A fitted model's guesses for known or invented materials (not simulated directly):

When Sr2RhGe (strontium rhodium germanide) (space group R3m) is calculated with ML-r2SCAN+rVV10, the bulk modulus of elasticity is 25 GPa.

We ran ML-r2SCAN on ZnRh2Se4 (zinc rhodium selenide) (space group Fd-3m) and found that its bulk modulus of elasticity is 96 GPa.